ML-HSE06 with spin–orbit coupling predicts that the Ge₁₋ₓSnₓ (x = 0.0625)/Si₀.₁₈₇₅Ge₀.₆₈₇₅Sn₀.₁₂₅ heterojunction, strained to Si₀.₇₅Ge₀.₂₅ (001) (remark: this method failed a lab check) has a VBM of Ge₀.₉₃₇₅Sn₀.₀₆₂₅ relative to Si₀.₁₈₇₅Ge₀.₆₈₇₅Sn₀.₁₂₅ of 0.05 eV. ML-DFT (r2SCAN) gives the (130) surface of SrPd2In3 [Cmcm] a workfunction of 3.65 eV. ML-r2SCAN+rVV10 with HSE06 band edges predicts that substitutional Co on the Mg site (Co_Mg) in ordered Mg₀.₅Zn₀.₅Te [P4̄m2, tetragonal] (remark: further charges may be stable) has an acceptor ionization energy (0/-) of 1.91 eV. ML-r2SCAN on a learned potential's paths gives Pt vacancy migration in Mn₃As₆Pt₁₅Rh₅ [P3̄, trigonal] (path: the easiest) a barrier height for migration of 1.42 eV.